Machine-learning estimates (not first-principles results).

| crystal | symmetry | theory | result |
|---|---|---|---|
| LiZnVO4 | Cmcm | ML-r²SCAN | reflectance in the transparent region below the gap 0.110 |
| Mn2NbO3(AsO4) | Cm | ML-r2SCAN+U shifted to the HSE06 gap | photon energy at which the direct absorption coefficient reaches 10 μm⁻¹ 4.40 eV |
| Fm-3m Cu(100) on Pmn21 Cu2CdSiSe4(110) | - | ML-r2SCAN+rVV10 | interface dipole Δ 0.23 eV |
| Ba(IO3)2 | I-4 | ML-r²SCAN | maximum phonon gap 299 cm⁻¹ |
| VW3Bi5S3 | P4mm | ML-r2SCAN+rVV10 | density of states at the Fermi energy 0.330 per eV per atom |
| Ba8IrAs2 | C2/m | ML-r²SCAN | density ρ 4.35 g/cm³ |
| SrS(SiO3)2 | R-3 | ML-r²SCAN | first-moment Debye temperature 925 K |
| K2Rb3H5 | C2/m | ML-r2SCAN+rVV10 | energy separation ΔE to the next valence band 0.060 eV |